amorphous Sn54In27Ga19 oxide
functional: ML-r2SCAN+rVV10
remark: a learned potential made the glass
mass density: 6.5 g/cc

non-crystalline germanium-arsenic-selenium (17 at.% Ge, 26 at.% As and 57 at.% Se)
functional: ML-r2SCAN+rVV10
remark: a learned potential made the glass
mass density: 4.3 g/cc

non-crystalline Hf23.4Zr9.6Y2.5O54.2N10.3
functional: ML-r2SCAN+rVV10
remark: a learned potential made the glass
mass density: 8.3 g/cc

amorphous Si72Mo28 oxynitride with 31% N
functional: ML-r2SCAN+rVV10
remark: a learned potential made the glass
mass density: 3.4 g/cc